Estimates, from a fitted model

For each compound: ML-estimated zero-frequency dielectric constant; ML-estimated band gap [eV]; ML-estimated melting point [K]; ML-estimated formation enthalpy [eV atom⁻¹]
Ba2Ti0.0036Ce0.0144NbDyO6.04: 41.2 3.73 2677 -3.4
Y1.28In0.72O3: 11.7 4.16 2369 -3.2
Cd7P4H2Te2O22: 10.9 4.22 1193 -1.8
KOCN0.95Br0.05: 5.5 5.39 683 -1.1
VH3O4 (Pmn21): 10.1 3.25 543 -1.6
Sr4Zr3Se10 (I4/mmm): 50 1.06 1675 -1.9
La0.5Sm0.5GaO3: 21.7 4.53 1916 -3.1
Mg0.02O3Pb0.98Ti: 111 3.66 1408 -2.5